# Output of a DFT surrogate for known or invented materials (not simulated directly)

Calculations on Sb(0001) in contact with orthorhombic perovskite-type NaTaO3(120) with ML-r²SCAN+rVV10 with HSE06 band edges yield an electron barrier of 0.35 eV. With ML-r²SCAN+rVV10 with HSE06 band edges, we obtain for Pd(001) on HfO2(101) (tetragonal zirconia structure) an electron barrier of 2.96 eV. Calculations on Rh(111) in contact with scheelite-type BaWO4(001) with ML-r²SCAN+rVV10 with HSE06 band edges yield an electron barrier of 2.36 eV. With ML-r²SCAN+rVV10 with HSE06 band edges, we obtain for Y(0001) in contact with wolframite-type ZnWO4(010) an electron barrier of 0.46 eV. Calculations on Bi(0001) in contact with orthorhombic perovskite-type LaScO3(010) with ML-r²SCAN+rVV10 with HSE06 band edges yield an electron barrier of 2.87 eV. Calculations on V(110) in contact with rhombohedral trifluoride-type AlF3(10−10) with ML-r²SCAN+rVV10 with HSE06 band edges yield an electron barrier of 3.51 eV. With ML-r²SCAN+rVV10 with HSE06 band edges, we obtain for Ni(111) in contact with rhombohedral trifluoride-type AlF3(10−10) an electron barrier of 2.62 eV. With ML-r²SCAN+rVV10 with HSE06 band edges, we obtain for Li(110) in contact with thortveitite-type Y2Si2O7(110) an electron barrier of 1.25 eV.